Machine-learning estimates, not calculations

| formula | functional | remark | result |
|---|---|---|---|
| Cmcm SrSn(111) on a R3̄m Ti₅Al₂C₃(0001) substrate | estimated r2SCAN+rVV10 | - | separation work 2.26 J/m² |
| Pnma CaH2(011) on C2/m As2Te3(001) | estimated r2SCAN+rVV10 | - | separation work 0.55 J/m² |
| Cmcm ScGe₂(021) on a Pm3̄m VRh₃(110) substrate | estimated r2SCAN+rVV10 | - | separation work 4.44 J/m² |
| P2₁/m Nb₂Se₃(101̄) on an I4/m Ti₅Se₄(100) substrate | estimated r2SCAN+rVV10 | - | separation work 0.76 J/m² |
| N-ended Ti₃AlN(111) (antiperovskite type) covered by Ca(111) | estimated r2SCAN+rVV10 | this method has passed no lab check, and failed one on pairs that react | ideal work of separation (W_sep) 2.2 J/m² |
| P4₂/mnm IrO₂(100) on a Pa3̄ RuTe₂(110) substrate | estimated r2SCAN+rVV10 | this method failed a lab check: work of separation | separation work 1.75 J/m² |
| Pnnm FeSe₂(010) on a P2₁ HfZrO₄(001) [ferroelectric hafnia (100)] substrate | estimated r2SCAN+rVV10 | - | separation work 0.77 J/m² |
| Pna2₁ MgSiN₂(120) on a P6₃mc GaN(101̄0) substrate | estimated r2SCAN+rVV10 | - | separation work 4.01 J/m² |
| Fm3̄m Au(111) on a Pbcn CaNb₂O₆(100) substrate | estimated r2SCAN+rVV10 | this method failed a lab check: work of separation | separation work 0.57 J/m² |
| Fd3̄m YRh₂(111) on a P3̄m1 ThCu₂P₂(0001) substrate | estimated r2SCAN+rVV10 | this method failed a lab check: work of separation | separation work 2.35 J/m² |
| I4/mcm Hf2Si(211) on Pm-3m TbMg(100) | estimated r2SCAN+rVV10 | - | separation work 2.64 J/m² |
| Pm-3m ScPd3(111) on P63/mmc Ta3AlC2(0001) | estimated r2SCAN+rVV10 | - | separation work 4.37 J/m² |
| Cmmm Nb₅B₆(010) on a Pa3̄ MgSe₂(100) substrate | estimated r2SCAN+rVV10 | this method failed a lab check: work of separation | separation work 2.94 J/m² |
| P63/mmc Re(10-11) on Imm2 Cu2GeTe3(010) | estimated r2SCAN+rVV10 | - | separation work 2.47 J/m² |
| P3̄m1 ZrTe₂(0001) on an I4/mmm Ba₂ZrO₄(110) substrate | estimated r2SCAN+rVV10 | this method failed a lab check: work of separation | separation work 0.37 J/m² |
| Fm3̄m NaH(100) on an I4₁/a SrWO₄(001) substrate | estimated r2SCAN+rVV10 | - | separation work 0.38 J/m² |
| P6/mmm MgB₂(101̄0) on a R3̄ CaMgC₂O₆(101̄4) substrate | estimated r2SCAN+rVV10 | this method failed a lab check: work of separation | separation work 1.08 J/m² |
| P4/mmm TiAlN2(001) [rock salt (100)] on Fd-3m PrMg2(100) | estimated r2SCAN+rVV10 | - | separation work 1.69 J/m² |
| Cmcm CaSO₄(100) on an I4₁/amd GdVO₄(100) substrate | estimated r2SCAN+rVV10 | - | separation work 1.22 J/m² |
| P63/mmc MnBi(10-10) on Imma Zn2SnO4(100) [spinel (110)] | estimated r2SCAN+rVV10 | this method failed a lab check: work of separation | separation work 1.79 J/m² |
| Pm3̄m TiRu(111) on a F4̄3m InP(111)A substrate | estimated r2SCAN+rVV10 | this method failed a lab check: work of separation | separation work 3.43 J/m² |
| I41/amd Sn(100) on P4/nmm SnO(001) | estimated r2SCAN+rVV10 | this method failed a lab check: work of separation | separation work 0.35 J/m² |
| Pm3̄m TmTl(100) on a Pm3̄m CsPbF₃(100) substrate | estimated r2SCAN+rVV10 | this method failed a lab check: work of separation | separation work 2.23 J/m² |
| P6/mmm ScB2(0001) on I4/mmm NbPd3(112) | estimated r2SCAN+rVV10 | - | separation work 4.84 J/m² |